Machine-learning estimates for possibly hypothetical materials.

A (211) slab of NbBa₅N₅ (Pbcm) was studied in ML-r2SCAN, where its ionization potential equals 1.65 eV.
A (101̄) slab of elemental silicon (P2₁/m) was studied in ML-r2SCAN, where its ionization potential equals 4.99 eV.